Machine-learning estimates, not calculations

{"compound": "Pa-3 PdAs2(100) on P42/mnm TiO2(100)", "method": "surrogate r2SCAN+rVV10", "remark": "this method failed a lab check: work of separation", "ideal work of separation (W_sep) [J/m2]": 0.44}
{"compound": "Zr(0001) on Sn-ended CaSnO3(010) (orthorhombic perovskite structure)", "method": "surrogate r2SCAN+rVV10", "remark": "this method failed a lab check: a work of adhesion's change between two substrates", "separation work [J/m2]": 5.12}
{"compound": "C49 ZrSi2(010)/α-Cr2O3(01-12) interface", "method": "surrogate r2SCAN+rVV10", "remark": "this method failed a lab check: work of separation", "ideal work of separation (W_sep) [J/m2]": 2.8}
{"compound": "α-Ti3SiC2(0001)/α-V3S(101) interface", "method": "surrogate r2SCAN+rVV10", "ideal work of separation (W_sep) [J/m2]": 3.73}
{"compound": "P63/mmc Co(10-10) on Pm-3m Sc3InN(110)", "method": "surrogate r2SCAN+rVV10", "ideal work of separation (W_sep) [J/m2]": 2.97}
{"compound": "P63/mcm Hf5Si3(10-10) on Pnma SrNbO3(010)", "method": "surrogate r2SCAN+rVV10", "ideal work of separation (W_sep) [J/m2]": 2.6}
{"compound": "rhombohedral PtTe(0001)/trigonal MgI2(01-11) interface", "method": "surrogate r2SCAN+rVV10", "remark": "this method failed a lab check: work of separation", "ideal work of separation (W_sep) [J/m2]": 0.25}
{"compound": "cubic BaSnO3(110)/tetragonal SnF4(001) interface", "method": "surrogate r2SCAN+rVV10", "ideal work of separation (W_sep) [J/m2]": 0.59}
{"compound": "trigonal MgAl2C2(10-11)/tetragonal SnO2(110) interface", "method": "surrogate r2SCAN+rVV10", "ideal work of separation (W_sep) [J/m2]": 1.73}
{"compound": "orthorhombic BiTi8O7(010)/hexagonal WB2(0001) interface", "method": "surrogate r2SCAN+rVV10", "ideal work of separation (W_sep) [J/m2]": 3.52}
{"compound": "rhombohedral MgPdF6(01-12)/monoclinic MgV2O6(001) interface", "method": "surrogate r2SCAN+rVV10", "ideal work of separation (W_sep) [J/m2]": 0.41}
{"compound": "cubic ScPdSb(100)/tetragonal MgF2(110) interface", "method": "surrogate r2SCAN+rVV10", "ideal work of separation (W_sep) [J/m2]": 0.68}